formula, symmetry, system, method, result
Gd2PoO6, P212121, at 300 K, ML-DFT (r2SCAN), κ_L (isotopically pure) 3.3 W/m-K
SnGe2Si, "I-42d, No. 122", -, ML-DFT (r2SCAN), "Tr(κ_L)/3 of the isotopically pure material at 300 K (BTE, r2SCAN functional) 34 W/m-K"
LaCu2PuO2S2, "P4mm, No. 99", temp. 300 K, ML-DFT (r2SCAN), κ_L (isotopically pure) 2.06 W/m-K
Fe7AgMo2H3O17, "C2/c, No. 15", temp. 300 K, ML-r2SCAN+U, κ_L (isotopically pure) 2.31 W/m-K
PbCu3TeO7, Pnn2, at 300 K, ML-DFT (r2SCAN), κ_L (isotopically pure) 1.81 W/m-K
Ni2CrAlSeS3, P1, -, ML-DFT (r2SCAN), "Tr(κ_L)/3 of the isotopically pure material at 300 K (BTE, r2SCAN functional) 5.9 W/m-K"
Cu2ZnSiTeS3, Cm, at 300 K, ML-DFT (r2SCAN), κ_L (isotopically pure) 5.6 W/m-K
KCrTe2, "R-3m, No. 166", temp. 300 K, ML-DFT (r2SCAN), κ_L (isotopically pure) 4.3 W/m-K
CuGa2AsTe2, Cm, at 300 K, ML-r2SCAN+rVV10, κ_L (isotopically pure) 12.4 W/m-K
BaMgGeO4, "P212121, No. 19", temp. 300 K, ML-DFT (r2SCAN), κ_L (isotopically pure) 1.49 W/m-K
Mg2PdWO8, Cmmm, at 300 K, ML-DFT (r2SCAN), κ_L (isotopically pure) 10.7 W/m-K
KMg4P3, P4/mmm, -, ML-DFT (r2SCAN), "Tr(κ_L)/3 of the isotopically pure material at 300 K (BTE, r2SCAN functional) 3.06 W/m-K"
Mg2In2SeS4, "P-3m1, No. 164", -, ML-r2SCAN+rVV10, "Tr(κ_L)/3 of the isotopically pure material at 300 K (BTE, r2SCAN functional) 6.3 W/m-K"
MgBe3Se4, "I-42m, No. 121", temperature: 300, ML-DFT (r2SCAN), "Tr(κ_L)/3 of the isotopically pure material at 300 K (BTE, r2SCAN functional) 30.0 W/m-K"
MgTa2N4, "P-3m1, No. 164", -, ML-DFT (r2SCAN), "Tr(κ_L)/3 of the isotopically pure material at 300 K (BTE, r2SCAN functional) 9.9 W/m-K"
Pd2GeO6, C2/m, at 300 K, ML-r2SCAN+rVV10, κ_L (isotopically pure) 75 W/m-K
Ca2AlGeP, "P21/m, No. 11", temp. 300 K, ML-r2SCAN+rVV10, κ_L (isotopically pure) 2.79 W/m-K
Ba4Hf3ZrO12, Fmm2, at 300 K, ML-DFT (r2SCAN), κ_L (isotopically pure) 3.8 W/m-K
Cr2SiSe5, "P21/m, No. 11", temperature: 300, ML-r2SCAN+rVV10, "Tr(κ_L)/3 of the isotopically pure material at 300 K (BTE, r2SCAN functional) 10.8 W/m-K"
MgGa2O4 (magnesium gallium oxide), "Pnma, No. 62", temp. 300 K, ML-DFT (r2SCAN), κ_L (isotopically pure) 4.4 W/m-K
MgSeO3, P63/mcm, -, ML-DFT (r2SCAN), "Tr(κ_L)/3 of the isotopically pure material at 300 K (BTE, r2SCAN functional) 8.3 W/m-K"
Sc3AsP2O12, "Pbcm, No. 57", temperature: 300, ML-DFT (r2SCAN), "Tr(κ_L)/3 of the isotopically pure material at 300 K (BTE, r2SCAN functional) 3.8 W/m-K"
TaSbO5, "P21212, No. 18", temp. 300 K, ML-DFT (r2SCAN), κ_L (isotopically pure) 9.1 W/m-K
Mg3Se2S, "Cc, No. 9", -, ML-r2SCAN+rVV10, "Tr(κ_L)/3 of the isotopically pure material at 300 K (BTE, r2SCAN functional) 13.2 W/m-K"